Machine-learning estimates, not calculations

{"compound": "4H-SiC", "system": "Ti on C's site next to interstitial Fe", "method": "surrogate HSE06", "stabilization energy of the pair in Ti_C(0) + Fe_i(0) → Ti_C–Fe_i(0) [eV]": 0.67}
{"compound": "monoclinic HfO2", "system": "nearest-neighbour pair of Sr substituting for Hf and the Re_Hf substitutional defect", "method": "ML-estimated HSE06", "remark": "shallow levels aren't counted", "position of the -2/-3 level above the VBM [eV]": 5.3}